Estimated by a model fitted to DFT

crystal & space group & system & functional & result \\
\hline
2H-MoS$_2$ & P6$_3$/mmc & Ba–Li complex (Ba$_\text{Mo}$–Li$_\text{i}$) & estimated HSE & binding energy of the complex (Ba$_\text{Mo}^{×}$ + Li$_\text{i}^{•}$ -> (Ba$_\text{Mo}$-Li$_\text{i}$)$^{•}$, positive means attraction) 0.38 eV \\
tetragonal SnO & P4/nmm & N$_\text{i}$ diffusion, 1+ charge state & ML-predicted HSE & migration barrier 1.48 eV \\